Estimates, from a fitted model

Columns: ML-estimated rigidity modulus [GPa]; ML-estimated bulk modulus [GPa]; ML-estimated formation enthalpy per atom [eV per atom]; ML-estimated average atomic volume [Å³]
Mg$_{0.98}$Zn$_{0.02}$O$_{2}$H$_{2}$ = 37.3, 41.5, -1.91, 8.18
calcium titanium antimonide (CaTi$_{3}$Sb$_{4}$) = 43.9, 74, -0.73, 22.6
strontium lanthanum neodymium oxide (SrLa$_{2}$Nd$_{2}$O$_{7}$) = 56, 117, -3.62, 16.14
calcium titanium platinum oxide (CaTi$_{4}$Pt$_{3}$O$_{12}$) = 97, 228, -2.40, 10.60
FeB$_{2}$O$_{4}$ = 87, 184, -2.39, 8.64
La$_{3}$Pm$_{2}$Ni$_{2}$ intermetallic = 12.8, 36.9, -0.24, 28.3
Hg0.94Ge0.06 = 7.5, 35.4, 0.03, 24.1
CrRhNi intermetallic = 96, 199, -0.07, 12.54
Ni$_{0.98}$Pt$_{0.02}$ intermetallic = 83, 191, -0.02, 11.03